Crystal  Theory  Remark  Estimated optical band gap (Tauc) [eV]
non-crystalline 61SiO2-21TiO2-18MgO (mol%)  ML-r²SCAN with HSE06's shift  a learned potential made the glass; this method failed a lab check  4.60
non-crystalline 79.4TeO2-14.8ZrO2-5.8B2O3 (mol%)  ML-r²SCAN with HSE06's shift  a learned potential made the glass; this method failed a lab check  3.65
non-crystalline 66SnO2-23WO3-11MgO (mol%)  ML-r²SCAN with HSE06's shift  a learned potential made the glass; this method failed a lab check  3.48
non-crystalline 61.1MgO-35.2SiO2-3.6Ta2O5 (mol%)  ML-r²SCAN with HSE06's shift  a learned potential made the glass; this method failed a lab check  5.59
non-crystalline Si20Mg32Se29Te19  ML-r²SCAN with HSE06's shift  a learned potential made the glass; this method failed a lab check  2.27
non-crystalline Ti0.57Al0.43O1.298N0.325  ML-r²SCAN with HSE06's shift  a learned potential made the glass; this method failed a lab check  3.55
non-crystalline 70Ta2O5-24Bi2O3-6Al2O3 (mol%)  ML-r²SCAN with HSE06's shift  a learned potential made the glass; this method failed a lab check  4.38
amorphous Si77Se11Zn9Al3 oxide  ML-r²SCAN with HSE06's shift  a learned potential made the glass; this method failed a lab check  5.58
amorphous Si40Ti33Al27 oxide  ML-r²SCAN with HSE06's shift  a learned potential made the glass; this method failed a lab check  4.47
amorphous Zr58Al29Si13 oxide  ML-r²SCAN with HSE06's shift  a learned potential made the glass; this method failed a lab check  5.35
non-crystalline 54HfO2-24TeO2-22TiO2 (mol%)  ML-r²SCAN with HSE06's shift  a learned potential made the glass; this method failed a lab check  3.98
non-crystalline 52.9HfO2-17.6P2O5-29.4SiO2 (mol%)  ML-r²SCAN with HSE06's shift  a learned potential made the glass; this method failed a lab check  6.19
amorphous Si52Al48 oxynitride with 36% N  ML-r²SCAN with HSE06's shift  a learned potential made the glass; this method failed a lab check  5.29
amorphous Sn5In6Se82Te7  ML-r²SCAN with HSE06's shift  a learned potential made the glass; this method failed a lab check  1.13
non-crystalline Ge49Sb9Se29Te13  ML-r²SCAN with HSE06's shift  a learned potential made the glass; this method failed a lab check  0.50
amorphous Zr44Al32Si24 oxide  ML-r²SCAN with HSE06's shift  a learned potential made the glass; this method failed a lab check  5.46